According to ML-r²SCAN+rVV10 shifted to the HSE06 gap, the erbium copper iodide Er7CuI12 (space group R-3, No. 148) has a long-wavelength refractive-index anisotropy of 0.257.
According to ML-r²SCAN shifted to the HSE06 gap, Fr2SrBe2H8 (space group I4/mmm) has a long-wavelength refractive-index anisotropy of 0.0082.
According to ML-r²SCAN shifted to the HSE06 gap, CaGa2GeO6 (space group I4/m) has a long-wavelength refractive-index anisotropy of 0.042.
According to ML-r²SCAN shifted to the HSE06 gap, Sb2P5Se16 (space group Pc, No. 7) has a long-wavelength refractive-index anisotropy of 0.194.